Surrogate-model predictions

Compound	Theory	Remark	Ideal work of separation [J/m^2]
Ag2O(110) grown on LaInO3(100)	ML-predicted r2SCAN+rVV10	-	1.25
Mg(0001)/AlN(11−20)	ML-predicted r2SCAN+rVV10	this method failed its lab check	1.57
Cmcm YSi(010) on Pm-3m HoTl(110)	ML-predicted r2SCAN+rVV10	-	1.74
CoB(001) grown on BaZrO3(100)	ML-predicted r2SCAN+rVV10	this method failed a lab check: work of separation	1.73